Estimates, from a fitted model

compound | ML-estimated band gap [electron volts]
Zn0.51Cd2.49P2: 0.8
Eu2Ge0.6Si0.4S4: 2.0
Ge0.99Si0.01O2: 4.8
Y0.8Sm0.2F3: 9.8
GaO (gallium monoxide): 3.4
TaTl3O4: 2.8
Ir3Se2S7Br10: 1.6
Ge0.1Pb0.49Se0.9S0.51: 1.2
Ti2NbSBr11: 1.5
WSe1.3Te0.7: 1.3
ZnEu2Si2S6O: 2.6
FeGeSe: 0.54
Li7V0.99Cr0.01P4: 1.3
LiMg0.99Ca0.01N: 3.3
Co2O4Sr: 1.4
Ce(GaSe2)3: 2.0
K2.3Cs0.7PS4: 3.7
Sm3GaWS5O12: 3.2
TmSbPt: 0.14
K4Fe2S5: 1.5
GdMg2Bi2: 0.14
In0.08Ga0.92As0.8P0.2: 1.6
SnGa0.55Sb1.45Te4: 0.47
ZnSe0.99Te0.01: 2.6
Cs0.67Rb0.33SnI3: 1.4
Na0.7Li1.3CaV4O12: 2.9
Zn1.82Cd1.18P2: 1.0
Ag2MnNiO4: 1.2
K2Tm2Sb2S9: 2.0
Cs3Sb0.17Bi1.83Cl9: 3.1
KEuGeO4: 3.3
RbCd2Br5: 3.8